Estimated by a model fitted to DFT

cubic LaRu$_{2}$(110)/cubic ErMg(110) by estimated r2SCAN+rVV10 → interfacial work of separation 3.25 J/m²
hexagonal VB$_{2}$(10-11)/hexagonal BaAg$_{5}$(0001) by estimated r2SCAN+rVV10 → interfacial work of separation 2.09 J/m²
cubic ZnS(110)/monoclinic ZnAs$_{2}$(100) by estimated r2SCAN+rVV10 → interfacial work of separation 0.33 J/m²
tetragonal Ti$_{5}$Si$_{4}$(001)/cubic Ca(111) by estimated r2SCAN+rVV10 → interfacial work of separation 2 J/m²
Cmcm HfSi2(021) on Pm-3m MgAu(111) by estimated r2SCAN+rVV10 → interfacial work of separation 1.99 J/m²
cubic RuAl(110)/cubic HoTe(100) by estimated r2SCAN+rVV10 → interfacial work of separation 2.17 J/m²
tetragonal Si$_{3}$Ge(112) [diamond structure (110)]/cubic TlBr(110) by estimated r2SCAN+rVV10 → interfacial work of separation 0.81 J/m²
cubic Pt(100)/hexagonal Zr$_{5}$Ge$_{3}$(10-10) by estimated r2SCAN+rVV10 → interfacial work of separation 5.7 J/m²
cubic HoMg(100)/hexagonal Si$_{3}$N$_{4}$(10-10) by estimated r2SCAN+rVV10 (remark: this method failed a lab check: work of separation) → interfacial work of separation 3.45 J/m²
tetragonal In(001)/tetragonal AuBr(001) by estimated r2SCAN+rVV10 (remark: this method failed a lab check: work of separation) → interfacial work of separation 0.3 J/m²
cubic Ba$_{3}$SnO(110)/cubic ScPt(110) by estimated r2SCAN+rVV10 → interfacial work of separation 0.81 J/m²
rhombohedral CuGaO$_{2}$(01-12)/monoclinic SrBiO$_{3}$(010) by estimated r2SCAN+rVV10 → interfacial work of separation 1.52 J/m²